Calculated results with some random noise added

With approximate HSE06, we obtain for Se on the Si site paired with a Si vacancy in the +1 charge state in SiC (3C, unpaired electrons: 1) a long-range migration barrier (in all three dimensions) of 6.35 eV.
Calculations on tin at a hafnium site paired with a vacancy on the hafnium site in monoclinic HfO2 with approximate HSE06 (remark: the host may rearrange around Sn_Hf–v_Hf(-2); Sn_Hf–v_Hf can rearrange into a lower defect; the host may rearrange around v_Hf(-2)) yield an association energy for Sn_Hf(0) + v_Hf(-2) → Sn_Hf–v_Hf(-2) of 0.46 eV.
Calculations on a nearest-neighbor pair of a vacancy on the Si site and Ge on the Si site in α-quartz SiO2 with approximate HSE06 (remark: Ge_Si–v_Si(-1) may not be converged; Ge_Si–v_Si(-2) can rearrange into a lower defect; Ge_Si–v_Si(-2) may not be converged; Ge_Si–v_Si can rearrange into a lower defect) yield a thermodynamic -1/-2 level above the valence band of 4.98 eV.
With approximate HSE06, we obtain for the +1 state of In on interstitial sites in ZnTe (F-43m) (zinc-blende) (remark: The lowest form's or the saddle's largest moves, in the smaller cell and then in HSE06, add up to over 0.8 Å, so HSE06's value is less sure) a migration barrier (in all three dimensions) of 0.85 eV.
Calculations on the 1NN complex of a single F atom replacing O with In on the Zn sublattice in wurtzite ZnO with approximate HSE06 yield a binding energy for E_F pinned at mid-gap of -0.86 eV.
Calculations on the F_i-F_i pair in monoclinic ZrO2 with approximate HSE06 (remark: F_i can rearrange into a lower defect) yield a charge-conserving binding energy for F_i(-1) + F_i(-1) → F_i–F_i(-2) of -0.49 eV.
With approximate HSE06, we obtain for a single Zn atom replacing In directly beside O at a site normally held by P in zinc-blende InP a binding energy (positive if they attract) (Fermi level at mid-gap) of 0.81 eV.
With approximate r2SCAN, we obtain for mobile interstitial H in charge state -1 in MgO (rock-salt) a rate-limiting migration barrier (in all three dimensions) of 0.95 eV.
Calculations on a vacant Y site beside an Al_Y substitution in C-type Y2O3 with approximate HSE06 (remark: the host may rearrange around Al_Y–v_Y(0); the host may rearrange around Al_Y–v_Y(-1)) yield a thermodynamic 0/-1 level above the valence band of 1.97 eV.
Calculations on a nearest-neighbor pair of interstitial H and Cl on the O site in sapphire (Al2O3) with approximate HSE06 yield a +2/0 level, VBM-referenced of 5.03 eV.
Calculations on Co migration by the interstitial mechanism in WS2 (P63/mmc) (bulk 2H, charge +1, unpaired electrons: 2) with approximate r2SCAN yield a migration energy (within the (0 0 1) plane) of 0.91 eV.
Calculations on C replacing a Ga atom next to a Sn atom occupying a Ga site in wurtzite GaN (P63mc) with approximate HSE06 yield a neutral-state association energy of 1.87 eV.
With approximate r2SCAN, we obtain for diffusing Ga interstitials with charge +1 in BeO (P63mc) (wurtzite) a long-range migration barrier (within the (0 0 1) plane) of 1.52 eV.
With approximate HSE06, we obtain for one Si atom in place of a host Al atom next to one Li atom in place of a host Al atom in wurtzite AlN (P63mc) a pair binding energy (Li_Al(-1) + Si_Al(+1) → Li_Al–Si_Al(0)) of 1.21 eV.
Calculations on a nearest-neighbor pair of a N_O substitution and a Ga_Hf substitution in Hf0.5Zr0.5O2 in hafnia's polar orthorhombic form, with Hf and Zr in alternate (001) planes with approximate HSE06 (remark: Ga_Hf–N_O(-4) can rearrange into a lower defect; some electrons of Ga_Hf–N_O(-4) may be the host's own; the host may rearrange around Ga_Hf–N_O(-4)) yield a thermodynamic charge transition level (-2/-4) from the valence band of 5.34 eV.
Calculations on the Cl_S substitutional defect adjacent to one Ta atom in place of a host Mo atom in molybdenite (MoS2) (P63/mmc) with approximate HSE06 yield a binding energy (attraction positive) for Cl_S(+1) + Ta_Mo(-1) → Cl_S–Ta_Mo(0) of 0.16 eV.
Calculations on the +1 state of F on interstitial sites in GeO2 (P42/mnm) (rutile) with approximate r2SCAN yield a kinetic barrier to long-range diffusion (along [1 -1 0]) of 1.62 eV.
With approximate r2SCAN, we obtain for the Zr interstitial in the +2 charge state in SnO (P4/nmm) (tetragonal) (remark: In r2SCAN a form with the displaced host atom further from the guest, or the host further rearranged, lies up to 0.6 eV below the lowest compact form; The lowest form's or the saddle's largest moves, in the smaller cell and then in HSE06, add up to over 0.8 Å, so HSE06's value is less sure) a migration enthalpy (within the (0 0 1) plane) of 2.04 eV.
With approximate HSE06, we obtain for a Be_Ga substitution next to Si on the Sb site in cubic GaSb an energy released by the reaction Be_Ga(-1) + Si_Sb(-1) → Be_Ga–Si_Sb(-2) of -0.34 eV.
Calculations on an In_Ga substitution paired with a Ga atom at an interstitial site in β-Ga2O3 with approximate HSE06 yield a complex binding energy with E_F at the conduction band's bottom of 0.41 eV.
Calculations on Ru interstitial in charge state +1 in tetragonal SrTiO3 (unpaired electrons: 1) with approximate r2SCAN (remark: The search reached its limit of time before it had tried every likely hop, so a lower path is likelier than usual; The lowest form's or the saddle's largest moves, in the smaller cell and then in HSE06, add up to over 0.8 Å, so HSE06's value is less sure) yield a migration enthalpy (in all three dimensions) of 1.9 eV.
With approximate HSE06, we obtain for Na occupying one Cu site and an extra H atom between lattice sites side by side in cuprite Cu2O a binding energy for E_F pinned at the valence band's top of 0.43 eV.
Calculations on the first-neighbour pair formed by Au substituting for Si and Se at a site normally held by Si in silicon with approximate HSE06 yield a transition level above valence band (+1/0) of 0.39 eV.
With approximate HSE06, we obtain for a vacancy of N next to a vacancy of Si in orthorhombic Si2N2O (remark: v_N–v_Si can rearrange into a lower defect; v_N can rearrange into a lower defect; a lower state of v_Si(+1) may be missing; v_Si can rearrange into a lower defect) a binding energy (attraction positive) for v_N(+1) + v_Si(+1) → v_N–v_Si(+2) of 2.21 eV.